# Machine-learning estimates (not calculations)

ML-r²SCAN+rVV10 with HSE06 band edges run on P63/mmc Co(0001) on Fm-3m CaS(100) (remark: this method failed a lab check) finished: electron Schottky barrier = 0.76 eV